Formula, Functional, Remark, Interface separation energy [J/m2]
monoclinic Ni3Sn4(001)/cubic HoTe(100), ML-r²SCAN+rVV10, this method failed a lab check, 1.35
orthorhombic HfGeTe4(010)/monoclinic Al2O3(100), ML-r²SCAN+rVV10, this method failed a lab check, 0.23
trigonal Sb2Te(0001)/cubic VH2(111), ML-r²SCAN+rVV10, this method failed a lab check, 0.60
tetragonal Ca4P2O(001)/tetragonal SnO2(110), ML-r²SCAN+rVV10, this method failed a lab check, 1.27
orthorhombic InVO4(011)/cubic Ca3SnO(110), ML-r²SCAN+rVV10, this method failed a lab check, 1.89
P6/mmm NbAu2(11-20) on R-3m MgCN2(01-12), ML-r²SCAN+rVV10, this method failed a lab check, 0.91
tetragonal Sn(110)/trigonal Pr2O3(01-11), ML-r²SCAN+rVV10, this method failed a lab check, 0.71
Fm-3m LiI(100) on I-42d CuGaSe2(101), ML-r²SCAN+rVV10, this method failed a lab check, 0.27
orthorhombic Ag3Sn(100)/tetragonal Ti2N(210), ML-r²SCAN+rVV10, this method failed a lab check, 2.68
"P6/mmm MgB2(0001) on P4/nmm LaSF(101), fit 3", ML-r²SCAN+rVV10, this method failed a lab check, 1.51
tetragonal In(101)/orthorhombic As2SO6(001), ML-r²SCAN+rVV10, this method failed a lab check, 0.23
hexagonal Ti3AlC2(0001)/orthorhombic AlO2H(100), ML-r²SCAN+rVV10, this method failed a lab check, 1.47
cubic Li2S(110)/cubic PbTe(100), ML-r²SCAN+rVV10, this method failed a lab check, 0.41
tetragonal LaCuOSe(102)/tetragonal Pb2ZrTiO6(110) [perovskite (100)], ML-r²SCAN+rVV10, this method failed a lab check, 1.49
cubic PbSe(100)/trigonal HfSe2(0001), ML-r²SCAN+rVV10, this method failed a lab check, 0.36
tetragonal WSi2(001)/GaSe(0001) (P6_3/mmc), ML-r²SCAN+rVV10, this method failed a lab check, 0.37
cubic TmTl(100)/cubic LiI(110), ML-r²SCAN+rVV10, this method failed a lab check, 0.78
orthorhombic MgTe2O5(001)/monoclinic SrBiO3(010), ML-r²SCAN+rVV10, this method failed a lab check, 0.72
cubic TiN(100)/hexagonal MoS2(0001), ML-r²SCAN+rVV10, this method failed a lab check, 0.80
"orthorhombic Pb3O4(100)/TiO2(100) (P4_2/mnm), lattice match 2", ML-r²SCAN+rVV10, this method failed a lab check, 0.83
"trigonal AgScSe2(10-10)/cubic ZnTe(110), lattice match 2", ML-r²SCAN+rVV10, this method failed a lab check, 0.57
hexagonal WN(0001)/monoclinic YNbO4(22-1), ML-r²SCAN+rVV10, this method failed a lab check, 2.47
monoclinic Y2MoO6(010)/orthorhombic NiB(010), ML-r²SCAN+rVV10, this method failed a lab check, 1.16
cubic NiAl(110)/tetragonal Cu2ZnSnS4(100), ML-r²SCAN+rVV10, this method failed a lab check, 1.49